Machine-learning estimates, not calculations

Within ML-estimated HSE06, As on C's site next to Be on Si's site in 4H-SiC (P63mc) is found to have an association energy (As(C) (q = +1) + Be(Si) (q = -1) -> (As(C)–Be(Si)) (q = 0), positive if bound) of 1.52 eV.